Compound  Symmetry  Theory  Vibrational free energy (200 K) [meV/atom]
AgMn2InS4  I-42m  ML-DFT-r2SCAN  8.4
monoclinic Rb2YAcO4  P2/m  ML-DFT-r2SCAN  17.7
Bi2TeO6  P21/c  ML-DFT-r2SCAN  46.3
cubic Ca3As2 (calcium arsenide)  Ia-3  ML-DFT-r2SCAN  3.6
Heusler ScNi2In  -  ML-DFT-r2SCAN  6.5
triclinic TaClOF2  P-1  ML-r2SCAN+rVV10  37.2
rhombohedral LiPF6 (lithium hexafluorophosphate)  R-3  ML-DFT-r2SCAN  65.0
rhombohedral Sr9Ho3Nb6AlO30  R-3  ML-DFT-r2SCAN  45.4
hexagonal Ca3AlN3  P6_3/m  ML-DFT-r2SCAN  53.7
orthorhombic Ba6InIr3Se3S12  Pnma  ML-r2SCAN+rVV10  5.4
orthorhombic SrCaCrF7  Pnma  ML-r2SCAN+rVV10  36.5
orthorhombic VIn2Se4  Imma  ML-r2SCAN+rVV10  -2.4
Ca2B2O5  P21/c  ML-DFT-r2SCAN  88.9
orthorhombic SrY2Te4  Pnma  ML-r2SCAN+rVV10  -17.5
monoclinic Sr2NdTaO6  P2_1/c  ML-DFT-r2SCAN  37.8
tetragonal Mn3NiBN  I-4m2  ML-DFT-r2SCAN  49.0